Task: estimate the ML-DFT (r2SCAN) result for monoclinic Cu<sub>2</sub>MnSnS<sub>4</sub> in Pc (at 300 kelvin).
Answer: isotopically pure lattice thermal conductivity 6 W/(m K)

Task: estimate the ML-DFT (r2SCAN) result for tetragonal BeGeSb<sub>2</sub> in I-42d.
Answer: mean lattice thermal conductivity with one isotope of each element at 300 K by the Boltzmann equation in r2SCAN 41 W/(m K)

Q: What does ML-DFT (r2SCAN) give for RuP2 in P21/c (at 300 K)?
A: The isotopically pure lattice thermal conductivity is 43 W/(m K).

Q: What does ML-DFT (r2SCAN) give for trigonal GdLuAs<sub>2</sub>Pt<sub>2</sub>O<sub>12</sub> in P312 (temperature: 300)?
A: The mean lattice thermal conductivity with one isotope of each element at 300 K by the Boltzmann equation in r2SCAN is 11 W/(m K).